Machine-learning estimates, not calculations

## α-Al2O3 [R-3c], As on O's site next to F on O's site
surrogate HSE06 hybrid DFT results
binding energy (isolated defects minus complex) for As$_{O}$′ + F$_{O}$′ → (As$_{O}$-F$_{O}$)′′: 0.9 eV